| Crystal | Functional | Remark | Formation energy per atom (E_form) [eV atom⁻¹] |
|---|---|---|---|
| a-Ni0.55Co0.22B0.23 | ML-r2SCAN | a learned potential made the glass | -0.04 |
| melt-quenched amorphous Zr0.44Al0.35La0.21O1.72 | ML-r2SCAN+rVV10 | a learned potential made the glass | -3.56 |
| amorphous Ca25In8Se67 | ML-r2SCAN+rVV10 | a learned potential made the glass | -0.89 |
| melt-quenched amorphous AlBOxNy (Al:B = 68:32, O:N = 50:50) | ML-r2SCAN+rVV10 | a learned potential made the glass | -2.05 |
| amorphous N57P33Nb10 | ML-r2SCAN | a learned potential made the glass | -0.90 |
| amorphous Ge49Sb4Se23S24 | ML-r2SCAN+rVV10 | a learned potential made the glass | -0.11 |
| melt-quenched amorphous Zn0.65Hf0.35O1.35 | ML-r2SCAN+rVV10 | a learned potential made the glass | -2.48 |
| melt-quenched amorphous Ca0.81Ga0.06Se0.13 | ML-r2SCAN+rVV10 | a learned potential made the glass | -0.39 |
| melt-quenched amorphous In0.23Se0.77 | ML-r2SCAN+rVV10 | a learned potential made the glass | -0.27 |
| melt-quenched amorphous BSiAlOxNy (B:Si:Al = 38:32:30, O:N = 49:51) | ML-r2SCAN+rVV10 | a learned potential made the glass | -1.89 |
| melt-quenched amorphous Hf0.71Ta0.16Ti0.13O2.08 | ML-r2SCAN+rVV10 | a learned potential made the glass | -3.56 |
| amorphous As14S63Se23 | ML-r2SCAN+rVV10 | a learned potential made the glass | 0.06 |
| melt-quenched amorphous Ta0.61Y0.39O2.11 | ML-r2SCAN+rVV10 | a learned potential made the glass | -3.37 |
| amorphous Si28Sb8Se40S24 | ML-r2SCAN+rVV10 | a learned potential made the glass | -0.43 |
| a-Fe0.57Co0.22Ta0.15Cr0.06 | ML-r2SCAN | a learned potential made the glass | 0.14 |
| amorphous Hf62Zr21Al17 oxynitride with 14% N | ML-r2SCAN+rVV10 | a learned potential made the glass | -3.33 |